Properties predicted by machine learning for materials that may not exist (not first-principles results)

| crystal | space group | system | method | remark | result |
|---|---|---|---|---|---|
| K0.5Ag0.5NbO3/SrSnO3 on KNbO3(001) | - | - | an ML model of a dielectric-dependent hybrid+SOC | this method failed a lab check | conduction band offset of SrSnO3 with respect to K0.5Ag0.5NbO3 0.83 eV |
| Na3Ca3AlP4 | P6_3mc | - | ML-r²SCAN and r²SCAN+rVV10 | - | εs 13.3 |
| KSnScSe3 | Cmcm | - | ML-DFT-r2SCAN | - | predicted band-gap energy 1.20 eV |
| ML HfSe2 supported on PtTe | - | - | ML-r²SCAN+rVV10 with HSE06 band edges | this method failed a lab check | n-type SBH 0.26 eV |
| melt-quenched amorphous Ga0.61P0.39O1.89 | - | - | ML-DFT-r2SCAN | a learned potential made the glass | DC dielectric constant 7.22 |
| Sr23MgZr4O32 | Amm2 | - | ML-r²SCAN0 | - | formation enthalpy -3.14 eV atom⁻¹ |
| CdCo3Fe8O16 | P-4m2 | - | ML-r²SCAN+U | - | effective mass of holes 2.10 m0 |
| NbBO4 | I-4 | - | ML-HSE06 with spin-orbit coupling | - | predicted band-gap energy 6.08 eV |
| TaMn2N4 | Immm | (015) surface | ML-DFT-r2SCAN | - | surface energy per unit area 1.11 J/m^2 |
| MgLaInO4 | P2_12_12_1 | indium-on-lanthanum antisite defect (InLa) | ML-r²SCAN with HSE06 band edges | further charges may be stable | (+/0) donor level above the valence band 0.69 eV |
| NaSbO3/PbTi0.75Sn0.25O3 interface grown on LSAT(001) | - | - | an ML model of a dielectric-dependent hybrid+SOC | this method failed a lab check | valence band offset of NaSbO3 with respect to PbSn0.25Ti0.75O3 -2.03 eV |
| Rb2CoAuO4 | Amm2 | (611) surface | an ML model of the study of adsorption in HSE06+D4 (starting from r²SCAN's structures) | - | E_ads of CO (HSE06+D4) -0.74 eV |